| compound | symmetry | case | functional | remark | result |
|---|---|---|---|---|---|
| GaCr4O2 | Cmcm | - | ML-DFT (r2SCAN) | - | electrical resistivity at 300 K 81 μΩ·cm |
| Sn5Se4S | I4/mmm | - | ML-r2SCAN+rVV10 | - | elastic shear modulus 31.7 GPa |
| CdTl on amorphous Al2O3 with 2 O/nm² between them | - | - | ML-DFT (r2SCAN) | a learned potential made the glass; this method failed a lab check | gate electrode EWF 4.53 eV |
| Rh2NaSi2 | I4/mmm | - | ML-DFT (r2SCAN) | - | ħω_p 4.47 eV |
| NiPdMg3 | Cmcm | - | ML-DFT (r2SCAN) | - | estimated energy band gap 0.00 eV |
| Zn2Y3 | P2_1/c | (10-2) facet | ML-DFT (r2SCAN) | - | surface formation energy 1.16 J/m^2 |
| interface of InxGa1−xAs (x = 0.0625) with ZnxMg1−xSe (x = 0.8125), strained to GaAs (001) | - | - | ML-HSE06 + SOC | this method failed a lab check | conduction-band offset (Zn0.8125Mg0.1875Se minus In0.0625Ga0.9375As) 0.21 eV |
| non-crystalline Te-Ge-Se (36 at.% Ge and 23 at.% Se, balance Te) | - | - | ML-r2SCAN with HSE06's shift | a learned potential made the glass; this method failed a lab check | estimated Tauc band gap 0.68 eV |